Estimated by a model fitted to DFT

{"formula": "tetragonal TiSb2(101)/orthorhombic BaAu2P4(001)", "xc": "ML-r²SCAN+rVV10", "remark": "this method failed a lab check: work of separation", "separation work [J/m^2]": 1.7}
{"formula": "cubic IrAs3(100)/cubic Si(100)", "xc": "ML-r²SCAN+rVV10", "separation work [J/m^2]": 2}
{"formula": "cubic MgAg(110)/cubic SrPd2(111)", "xc": "ML-r²SCAN+rVV10", "separation work [J/m^2]": 1.8}
{"formula": "Na(110)/MoN(10−10) (δ-MoN type)", "xc": "ML-r²SCAN+rVV10", "remark": "this method has passed no lab check, and failed one on pairs that react", "ideal work of separation (W_sep) [J/m^2]": 1.4}
{"formula": "tetragonal ThOSe(001)/tetragonal NdOCl(001)", "xc": "ML-r²SCAN+rVV10", "separation work [J/m^2]": 0.8}
{"formula": "P-31c Ti3O(10-10) on R-3c Ga2O3(10-11)", "xc": "ML-r²SCAN+rVV10", "remark": "this method failed a lab check: work of separation", "separation work [J/m^2]": 3.5}
{"formula": "cubic LiF(100)/orthorhombic SrSnO3(010)", "xc": "ML-r²SCAN+rVV10", "separation work [J/m^2]": 1.2}
{"formula": "P63/mmc MnAs(10-11) on P-6m2 ZrTe(11-20)", "xc": "ML-r²SCAN+rVV10", "separation work [J/m^2]": 1.9}
{"formula": "Ga(010)/LaInO3(100) (orthorhombic perovskite type)", "xc": "ML-r²SCAN+rVV10", "remark": "this method failed a lab check: a work of adhesion's change between two substrates", "ideal work of separation (W_sep) [J/m^2]": 1.5}
{"formula": "R-3m Al4C3(0001) on P3121 BaZnO2(0001)", "xc": "ML-r²SCAN+rVV10", "separation work [J/m^2]": 1.2}
{"formula": "orthorhombic MoP2(010)/tetragonal PbTiO3(100)", "xc": "ML-r²SCAN+rVV10", "remark": "this method failed a lab check: work of separation", "separation work [J/m^2]": 0.5}
{"formula": "cubic Cu(100)/cubic BN(110)", "xc": "ML-r²SCAN+rVV10", "remark": "this method failed a lab check: work of separation", "separation work [J/m^2]": 1.4}
{"formula": "cubic Nb3Ge(111)/hexagonal CuI(10-10)", "xc": "ML-r²SCAN+rVV10", "remark": "this method failed a lab check: work of separation", "separation work [J/m^2]": 2}
{"formula": "I4/mmm PbF4(001) on Fm-3m RbBr(100)", "xc": "ML-r²SCAN+rVV10", "separation work [J/m^2]": 0.3}
{"formula": "cubic TiPtGe(100)/cubic PtAs2(100)", "xc": "ML-r²SCAN+rVV10", "separation work [J/m^2]": 2.5}
{"formula": "cubic HfB12(111)/hexagonal K3Bi(0001)", "xc": "ML-r²SCAN+rVV10", "remark": "this method failed a lab check: work of separation", "separation work [J/m^2]": 1.1}
{"formula": "cubic KI(110)/orthorhombic ZrGeTe4(010)", "xc": "ML-r²SCAN+rVV10", "separation work [J/m^2]": 0.2}
{"formula": "Pcca BiGaO3(100) on Pna21 CdP2(010)", "xc": "ML-r²SCAN+rVV10", "separation work [J/m^2]": 0.7}
{"formula": "cubic CoSi(110)/tetragonal MgSiAs2(100)", "xc": "ML-r²SCAN+rVV10", "remark": "this method failed a lab check: work of separation", "separation work [J/m^2]": 1.6}
{"formula": "Os(0001)/Ni2Si(100) (Co2Si type)", "xc": "ML-r²SCAN+rVV10", "remark": "this method has passed no lab check, and failed one on pairs that react", "ideal work of separation (W_sep) [J/m^2]": 4.4}
{"formula": "rhombohedral Bi2Te2S(0001)/hexagonal SrAgP(10-12)", "xc": "ML-r²SCAN+rVV10", "separation work [J/m^2]": 0.7}
{"formula": "Al3Sc(111)/V-terminated SrVO3(001) (cubic perovskite type)", "xc": "ML-r²SCAN+rVV10", "remark": "this method has passed no lab check, and failed one on pairs that react", "ideal work of separation (W_sep) [J/m^2]": 1.9}
{"formula": "R-3m Ti8C5(01-15) on Im-3m Nb(110)", "xc": "ML-r²SCAN+rVV10", "separation work [J/m^2]": 3.8}
{"formula": "cubic Fe(100)/orthorhombic Pd3B(010)", "xc": "ML-r²SCAN+rVV10", "separation work [J/m^2]": 3.3}